Surrogate-model predictions (not simulated directly).

According to ML-r2SCAN meta-GGA, monoclinic Na2LiSc3Se6 (C2/m) has a volume per atom of 22.3 Å³/atom. According to ML-r2SCAN meta-GGA, tetragonal Y10N4C3 (I4/mmm) has a volume per atom of 18.2 Å³/atom.